Estimates for ideal, clean interfaces

crystal  functional  remark  work of separation [J/m²]
AlP(100)/Cu<sub>3</sub>NbSe<sub>4</sub>(100) junction  surrogate r2SCAN+rVV10  -  1.01
Sr(10-10)/ThN(111) junction  surrogate r2SCAN+rVV10  -  1.54
RbDyO<sub>2</sub>(10-14)/ZrS<sub>3</sub>(001) junction  surrogate r2SCAN+rVV10  -  0.46
Sr<sub>3</sub>SnO(100)/ZrB<sub>12</sub>(100) junction  surrogate r2SCAN+rVV10  -  2.4
PtTe<sub>2</sub>(0001)/Al(110) junction  surrogate r2SCAN+rVV10  -  0.79
SrPd<sub>2</sub>(111)/ThN(100) junction  surrogate r2SCAN+rVV10  -  1.57
Ti<sub>2</sub>O(0001)/ThSe<sub>2</sub>(001) junction  surrogate r2SCAN+rVV10  this method failed a lab check: work of separation  2.63
Si<sub>3</sub>Ge(112) [diamond structure (110)]/Bi<sub>2</sub>S<sub>3</sub>(100) junction  surrogate r2SCAN+rVV10  -  1.16